Surrogate-model predictions

formula; method; remark; ideal work of separation [J/m^2]
Zn (0001) [P6_3/mmc] on an Al2O3 (01-12) [R-3c] substrate; ML-predicted r2SCAN+rVV10; this method failed a lab check: work of separation; 0.7
Co2AlSi2 (0001) [P-3m1] on an AgCuS (100) [Cmcm] substrate; ML-predicted r2SCAN+rVV10; this method failed a lab check: work of separation; 1.6